ML estimates for possibly hypothetical materials (not simulated directly):

Calculations on migration of the La vacancy in LaSi₃N₅ (space group P2₁2₁2₁) (ion charge: 3, path: the easiest) with ML-r²SCAN on a learned potential's paths yield a migration barrier of 3.30 eV. With ML-HSE06 on a learned potential's paths, we obtain for Srᵢ diffusion in Sr₂GeO₄ (space group Pnma) (ion charge: 2, path: the easiest) a migration barrier of 0.47 eV. With ML-HSE06 on a learned potential's paths, we obtain for Alᵢ diffusion in Al₃GaB₃As₄P₃ (space group P4̄3m) (ion charge: 3, path: the easiest) a migration barrier of 0.99 eV. With ML-r²SCAN on a learned potential's paths, we obtain for migration of the Sb vacancy in Cr₃Sb₂C (space group P4₁32) (path: the easiest) a migration barrier of 0.75 eV. Calculations on Teᵢ diffusion in ordered Mg₀.₂₅Zn₀.₇₅Te (space group P4̄3m) (path: the easiest) with ML-r²SCAN+rVV10 on a learned potential's paths yield a migration barrier of 0.17 eV. Calculations on migration of the Ba vacancy in BaBiO₃ (space group C2/m) (ion charge: 2, path: the easiest) with ML-r²SCAN on a learned potential's paths yield a migration barrier of 2.13 eV. Calculations on S migration by the vacancy mechanism in K2ZnZrSeS3 (space group P1) (charge: -2, path: the easiest) with ML-HSE06 on a learned potential's paths yield a migration barrier of 0.85 eV. Calculations on migration of the Ag vacancy in Ag₃PSe₄ (space group P4̄3n) (ion charge: 1, path: the easiest) with ML-HSE06 on a learned potential's paths yield a migration barrier of 0.20 eV. Calculations on migration of the O vacancy in BaV₂O₆ (space group C2/m) (ion charge: -2, path: the easiest) with ML-HSE06 on a learned potential's paths yield a migration barrier of 0.27 eV. Calculations on Baᵢ diffusion in barium tetragermanate-type BaSi₄O₉ (space group P321) (ion charge: 2, path: the easiest) with ML-r²SCAN on a learned potential's paths yield a migration barrier of 2.59 eV. With ML-r²SCAN+rVV10 on a learned potential's paths, we obtain for migration of the Se vacancy in KAgSe (space group P4/nmm) (ion charge: -2, path: the easiest) a migration barrier of 0.86 eV. With ML-HSE06 on a learned potential's paths, we obtain for migration of the Ca vacancy in Ca₃Al₂As₄ (space group C2/c) (ion charge: 2, path: the easiest) a migration barrier of 0.87 eV.